Machine-learning estimates, not calculations

crystal; symmetry; system; method; result
zinc-blende AlAs; -; P_As bound to a nearest-neighbour As vacancy in the +3 charge state; ML-estimated HSE06; energy barrier for diffusion (excluding formation) 2.14 eV
TiO2; I41/amd; diffusing Mo interstitials [+6], anatase; surrogate HSE06; diffusion barrier 2.36 eV
fluorite CaF2; -; substitutional As on the F sublattice diffusing with a F vacancy carrying total charge -1; ML-r2SCAN; kinetic barrier to long-range diffusion 2.14 eV
YOF; R-3m; Sb migration by the vacancy mechanism, rhombohedral, on Y's site, paired with a vacancy of Y, charge -1; ML-estimated r2SCAN; long-range migration barrier 3.37 eV
Y2O3; Ia-3; migration of interstitial selenium, bixbyite, charge +2; ML-predicted HSE06; migration enthalpy 1.72 eV
α-quartz SiO2; -; F(i) in the +1 charge state; ML-estimated r2SCAN; migration enthalpy 1.17 eV
YF3; -; substitutional S on the F sublattice diffusing with a F vacancy in charge state +2, orthorhombic; ML-predicted r2SCAN; migration barrier 0.89 eV
4H-SiC; -; As(i)^+1; ML-predicted HSE06; rate-limiting migration barrier 2.22 eV